Exercise 4. Use the fact that the ML-estimated band gap energy of CrTa$_{0.3}$Sb$_{0.7}$O$_4$ is 2.55 eV.